| crystal | symmetry | system | functional | remark | result |
|---|---|---|---|---|---|
| LiSr6La2V3O16 | Cm, #8 | - | ML-r2SCAN+U | - | electron effective mass 4.2 m_e |
| PbGe4Te4Se | R3m | - | ML-DFT (r2SCAN) | - | static dielectric constant 120 |
| ZnO(0001)/VPt3 interface | - | - | ML-r2SCAN with HSE06 band edges | this method failed a lab check | n-type barrier height -0.60 eV |
| GeCrS | P213 | temperature: 300 | ML-r2SCAN+rVV10 | - | direction-averaged phonon thermal conductivity of the isotopically pure crystal at 300 K from the Boltzmann transport equation with r2SCAN 10.4 W m⁻¹ K⁻¹ |
| 6H-SiC(0001)/TaGe2 interface | - | - | ML-r2SCAN with HSE06 band edges | this method failed a lab check | n-type barrier height 1.12 eV |
| (100) AsPO4 surface | Pnma, #62 | from the bulk band edges | ML-hybrid DFT (HSE06) | - | ionization energy 10.48 eV |
| Ca8In | I4/mmm | (210) surface | ML-r2SCAN+rVV10 | - | WF 2.97 eV |
| non-crystalline tantalum-zirconium-boron (86 at.% Ta, 4 at.% Zr and 10 at.% B) | - | - | ML-DFT (r2SCAN) | a learned potential made the glass; the modulus is about 15% above a fully relaxed glass's | Young's modulus 150 GPa |
| AlGaSb2(001)/MoB interface | - | - | ML-r2SCAN with HSE06 band edges | this method failed a lab check | n-type barrier height 0.50 eV |
| monolayer SnS2 on VS2 | - | - | ML-r2SCAN+rVV10 | - | unrelaxed work of separation W_sep 0.24 J m-2 |
| Mn8Ni13Ir4Pt12 | P4/mmm | - | ML-DFT (r2SCAN) | - | ΔEf -0.32 eV atom⁻¹ |
| Si(001)/TaPt3 interface, with Hf segregated at the interface | - | - | ML-r2SCAN with HSE06 band edges | this method failed a lab check | n-type barrier height 0.55 eV |